Note: every value here is a machine-learned estimate of the named method's result; none was calculated or measured. Some random noise has been added.

The short answer is that the estimated HSE Eb (> 0 is attractive) for neutral pair from neutral constituents for Cr at an interstitial site next to a monovacancy in elemental silicon-I is 3.3 eV.
The estimated HSE functional places the binding energy of the complex (neutral defects, positive if bound) for Nb on Si's site next to Ru on Si's site in diamond cubic Si (Fd-3m) at 2.36 eV.
The estimated HSE functional places the E_bind for neutral defects (energy released on pairing) for an Ag–Mn defect pair (Ag_{Ge}–Mn_{Si}) in zinc-blende Si0.5Ge0.5 (F-43m, no. 216, ordered alloy) at about 0.7 eV.
Property: binding energy E_b (neutral defects, positive if bound); system: the Au_Ge–B_i pair in diamond-cubic Ge (Fd-3m, #227); estimated HSE value: 2.4 eV.
Applied to In on Ge's site next to interstitial B in zinc-blende SiGe (F-43m, an ordered alloy), estimated HSE gives the pairing energy (> 0 is attractive) for neutral defects as 2.1 eV.
What does estimated HSE give for the binding energy (positive if they attract) (between neutral defects) of interstitial vanadium adjacent to interstitial hafnium in zinc-blende Si0.5Ge0.5 (ordered alloy)? 1.3 eV.
We report the estimated HSE total complex binding energy (summed formation energies of the neutral constituents minus that of the neutral cluster) for a vacant site bordered by two Bi and two B in substitutional positions in diamond-cubic Ge (Fd-3m, no. 227) as about 3.6 eV.
For Fe_i–H_Ge in zinc blende SiGe (F-43m, no. 216, compositionally ordered alloy), we find the estimated HSE binding energy of the complex (energy released on pairing) for neutral defects to be 3.4 eV.
Estimated binding energy of the complex (neutral defects, positive if bound) for the Ca(Si)–Sᵢ center in zinc-blende SiGe (#216, atomically ordered alloy) (estimated HSE): 2.1 eV.
In the estimated HSE description of Fe on Si's site next to O on Ge's site in zinc-blende SiGe (F-43m, an ordered alloy), the binding energy (neutral pair from neutral constituents, energy released on pairing) is about 1.7 eV.
